# Approximate values from a learned model for real and hypothetical materials (not calculations)

At the ML-r2SCAN+rVV10 level, the Lu-Ru-Bi compound LuRuBi$_2$ (space group P2$_1$/m) shows a largest atomic moment of 0.347 μB.
According to ML-DFT-r2SCAN, La$_2$SiO$_4$Se (space group Pbcm) (at 300 K) has a frequency below which heat is carried (50%) of 59.1 cm-1.
According to ML-r2SCAN+U, barium aluminum ruthenium oxide (Ba$_3$AlRu$_2$O$_9$) (space group P6$_3$/mmc) has a vibrational free energy (1000 K) of -245 meV/atom.
According to ML-r2SCAN+rVV10, KSc$_3$Se$_4$S$_4$ (space group P$\bar{6}$m2) (at 300 K) has a median speed (heat carriers) of 2.31 km/s.
At the ML-r2SCAN+rVV10 level, Tl$_2$In$_7$Se$_4$S$_4$ (space group P2$_1$/m) shows an interband ε2 (1.5 eV) of 3.35.
According to ML-DFT-r2SCAN, the Fe-Os-Al compound Fe$_2$OsAl (space group Fm$\bar{3}$m) has a daylight through a 10 nm film of 18.5 %.
At the ML-DFT-r2SCAN level, the Zr-Zn-Ga-Co compound Zr$_7$ZnGa$_4$Co (space group P1) shows a mean sound speed of 3.17 km/s.
According to ML-DFT-HSE06, a (110)-oriented surface of Pb$_6$MgTeO$_{10}$ (space group C222$_1$) (from the bulk band edges) has an electron affinity of 2.59 eV.